InSiTe3 (P-31m), Ir on Te's site by ML-r2SCAN+rVV10 with HSE06 band edges (remark: further charges may be stable) -> donor level (+/0) above E_v 0.3 eV
Ba2MgWO6 (Fm-3m), Ga on Mg's site by ML-DFT-HSE06 (remark: further charges may be stable) -> donor level (+/0) above E_v 3.9 eV
orthorhombic AsCoP (#61), selenium substituting for phosphorus (Se_P) by ML-r2SCAN with HSE06 band edges (remark: further charges may be stable) -> donor level (+/0) above E_v 0.7 eV
SrSi7Sb10 (P1), Sb vacancy by ML-DD-RSH-CAM (remark: further charges may be stable) -> donor level (+/0) above E_v 0.2 eV
SrBi2Ta2O9 (Cmc21), Fe on Ta's site by ML-DFT-HSE06 (remark: further charges may be stable) -> donor level (+/0) above E_v 0.3 eV
triclinic Ba5N7V2 (#2), vacant nitrogen site (Va_N) by ML-DD-RSH-CAM (remark: further charges may be stable) -> donor level (+/0) above E_v 1.8 eV
tetragonal AlN (aluminum nitride) (#136), carbon substituting for nitrogen (C_N) by ML-r2SCAN with HSE06 band edges (remark: further charges may be stable) -> donor level (+/0) above E_v 0.8 eV
orthorhombic Lu2S4Sr (#62), thulium substituting for strontium (Tm_Sr) by ML-DFT-HSE06 (remark: further charges may be stable; 4f levels left out) -> donor level (+/0) above E_v 2.7 eV
alpha-pentalithium aluminate, magnesium substituting for aluminum (Mg_Al) by ML-DFT-HSE06 (remark: further charges may be stable) -> donor level (+/0) above E_v 0.6 eV
monoclinic ordered Li0.5K0.5Te0.5S0.5 (#8), vacant sulfur site (Va_S) by ML-r2SCAN with HSE06 band edges (remark: further charges may be stable) -> donor level (+/0) above E_v 0.3 eV
triclinic silver dimolybdate, interstitial hydrogen atom (H_i) by ML-DFT-HSE06 (remark: further charges may be stable) -> donor level (+/0) above E_v 2.2 eV
CsCu3S2 (P-3m1), S vacancy by ML-r2SCAN+rVV10 with HSE06 band edges (remark: further charges may be stable) -> donor level (+/0) above E_v 0.3 eV